Surrogate-model predictions

| Crystal | Functional | Remark | Work of separation [J/m²] |
|---|---|---|---|
| AgCoO$_2$ (0001)/MgNb$_2$O$_6$ (100) | ML-r2SCAN+rVV10 | - | 1.6 |
| I4/m Ti5Te4(100) on Fm-3m YB12(110) | ML-r2SCAN+rVV10 | - | 1.27 |
| Pd$_7$Se$_2$ (001)/ScPt (111) | ML-r2SCAN+rVV10 | - | 3.66 |
| AlAsO$_4$ (10-12)/BeS (100) | ML-r2SCAN+rVV10 | - | 2.01 |
| P6/mmm LaCu2(10-11) on P6/mmm TaB2(10-12) | ML-r2SCAN+rVV10 | - | 3.03 |
| MnTe (0001)/Sr$_2$PdO$_3$ (001) | ML-r2SCAN+rVV10 | - | 0.41 |
| V$_3$Si (110)/MoSe$_2$ (0001) | ML-r2SCAN+rVV10 | this method failed a lab check: work of separation | 1.52 |
| Fd-3m Ti2C(110) on Pnma YF3(010) | ML-r2SCAN+rVV10 | this method failed a lab check: work of separation | 0.96 |